Formula; Space group; Case; Theory; Remark; Result
Mn4ZnAsC2; P-6m2, no. 187; -; ML-DFT (r2SCAN); -; shear modulus G 81 GPa
BaSrCoWO6; R3m; -; ML-r2SCAN+U; -; hole eff. mass 5 m₀
KCd2Br5; I4/mcm, no. 140; -; ML-r2SCAN+rVV10; -; enthalpy of formation -1.3 eV atom⁻¹
Mn3La2UAs6; C2/m, no. 12; -; ML-hybrid DFT (HSE06); -; estimated Eg 0.0 eV
tetragonal Sr2ZnN2(001)/brownmillerite Ca2Al2O5(110); -; -; ML-r2SCAN+rVV10; this method failed a lab check; work of separation 1.7 J/m2
rhombohedral Al2O3(01-12)/tetragonal CaF2(100); -; -; ML-r2SCAN+rVV10; this method failed a lab check; work of separation 1.5 J/m2
KTaTe2; P6_3/mmc, no. 194; -; ML-hybrid DFT (HSE06); -; estimated Eg 1.0 eV
Hf2MgScBRu2; C2, no. 5; -; ML-DFT-PBEsol; -; shear modulus G 63 GPa
Na3Li3In2F12 garnet; -; -; ML-DFT (r2SCAN); -; shear modulus G 21 GPa
K4ZrO4; I-4, no. 82; -; ML-DFT (r2SCAN); -; bulk modulus K 34 GPa
(ClO2F)2·HF; P1, no. 1; -; ML-hybrid DFT (HSE06); -; estimated Eg 5.3 eV
V5Sb4; I4/m; -; ML-DFT-PBEsol; -; shear modulus G 50 GPa
SrYNiTe3; C2/m, no. 12; -; ML-r2SCAN+rVV10; -; estimated Eg 0.0 eV
Ca3Ti/a-Al2O3 gate stack; -; -; ML-DFT (r2SCAN); a learned potential made the glass; W_sep (unrelaxed) 3.0 J/m2
Ra3SrMg4F16; Cm; at 300 K; ML-DFT (r2SCAN); -; monoisotopic lattice thermal conductivity 1.1 W/mK
amorphous Si49Zn35Ti16 oxide; -; -; ML-DFT (r2SCAN); a learned potential made the glass; zero-frequency dielectric constant 8